Crystal & Space group & Case & Method & Remark & Result \\
\hline
Ni11 Sb1 & P4/nmm & - & ML-r2SCAN+rVV10 & - & formation energy from the elements 0.01 eV per atom \\
amorphous SiO2/HfO2 with an oxide layer of 75% V and 25% Lu & - & - & ML-r2SCAN & a learned potential made the glass; this method failed a lab check; the HfO2 is largely crystalline & threshold voltage shift -0.147 V \\
Ca12 Cu44 Ni3 Zn2 & Fm-3m & - & ML-r2SCAN & - & estimated energy band gap 0.00 eV \\
NiCuGaGe & Pmc21 & (010) surface & ML-r2SCAN+rVV10 & - & specific surface energy 1.41 J m⁻² \\
Ba2 Mg1 Np1 O6 & Fm-3m & - & ML-G0W0 with spin-orbit coupling & - & estimated energy band gap 4.24 eV \\
Nd & Fm-3m & dilute Zr impurity & ML-r2SCAN & - & impurity solution energy relative to its pure element 0.78 eV \\
Zn(0001) coating on rhombohedral trifluoride-type AlF3(01−12) & - & - & ML-r2SCAN+rVV10 & this method failed a lab check & W_sep 0.27 J m⁻² \\
Fe4 Ni1 Y3 Zn4 & Pnma & (210)-oriented surface & ML-r2SCAN & - & specific surface energy 1.50 J m⁻² \\
Bi(0001) coating on delafossite-type PtCoO2(01−12) & - & - & ML-r2SCAN+rVV10 & this method failed a lab check & W_sep 0.93 J m⁻² \\
TiGeO4 & Pmma & - & ML-HSE06 & - & estimated energy band gap 3.14 eV \\
Ag1 Ga1 Ir1 & Pnma & - & ML-r2SCAN & - & plasma frequency ωp 4.51 eV \\
Ca1 Mg1 S4 Sn1 & Pmc21 & neutral sulfur monovacancy, S-rich & ML-r2SCAN+rVV10 & - & formation energy 1.63 eV \\
melt-quenched amorphous NbTaTiOx (Nb:Ta:Ti = 59:31:10) & - & - & ML-r2SCAN & a learned potential made the glass & static k value 22.8 \\
Ag9 Ga2 Mg1 & P4/mmm & - & ML-r2SCAN & - & bulk elastic modulus 96 GPa \\
ScCo6Si4 & P63/mmc & - & ML-r2SCAN & - & shear elastic modulus 114 GPa \\
amorphous As39Ga13Ge13Te17S18 & - & - & ML-r2SCAN+D3 & a learned potential made the glass & E_form -0.11 eV per atom \\
melt-quenched amorphous TiPOx (Ti:P = 78:22) & - & - & ML-r2SCAN with HSE06's shift & a learned potential made the glass; this method failed a lab check & estimated Tauc gap energy ET 4.11 eV \\
B6 W1 & Pmmm & - & ML-r2SCAN & - & formation energy from the elements -0.08 eV per atom \\
Hf1 O8 V2 Zn1 & I-4m2 & at 300 K & ML-r2SCAN & - & lattice thermal conductivity κl in the absence of isotopic disorder 2.50 W/(m K) \\
Nd1 Rh2 Si2 & I4/mmm & (105)-oriented surface & ML-r2SCAN & - & vacuum work function 3.62 eV \\
amorphous Ag30Se70 & - & - & ML-r2SCAN+rVV10 & a learned potential made the glass & Young's modulus of elasticity 28.2 GPa \\
Cr1 Ga1 O6 Pd1 & P42nm & - & ML-HSE06 & - & high-frequency relative permittivity 10.7 \\
Ag2 Ca1 O4 Si1 & I-4 & (213)-oriented surface & ML-r2SCAN & - & specific surface energy 0.75 J m⁻² \\
O4 Sb1 Sc1 & P1 & (100)-oriented surface, from the bulk band edges & ML-r2SCAN & - & ionization potential (IP) 7.93 eV \\